CoPdPt2O6 [No. 65] by ML-r²SCAN → largest phonon DOS gap 8 1/cm